{"compound": "TlLiBr4", "space_group": "I-4, #82", "system": "(103) facet", "method": "ML-r²SCAN+rVV10", "surface energy [J/m2]": 0.20}
{"compound": "Pm-3m YB6 (111)/R-3m KNdTe2 (10-14) junction", "method": "ML-r²SCAN+rVV10", "remark": "this method failed a lab check", "work of separation [J/m²]": 0.63}